# Approximate values from a learned model for possibly hypothetical materials (not simulated directly)

According to ML-r2SCAN+rVV10, ITZO glass (Zn:In:Sn = 63:20:17) (remark: a learned potential made the glass) has a Young's modulus of 105 GPa.